Neural-network predictions for known or invented materials (not calculations):

## TiZr8Hf2 (space group C2/m)
ML-r2SCAN results
cohesive energy including spin-orbit coupling: 5.50 eV/atom

## AlPd5 (space group Cmmm)
ML-r2SCAN results
cohesive energy including spin-orbit coupling: 4.50 eV/atom

## K3TeF8 (space group I-42m)
ML-r2SCAN results
cohesive energy including spin-orbit coupling: 3.51 eV/atom

## Hf12Sc3TiN8 (space group P63/mmc)
ML-r2SCAN results
cohesive energy including spin-orbit coupling: 6.65 eV/atom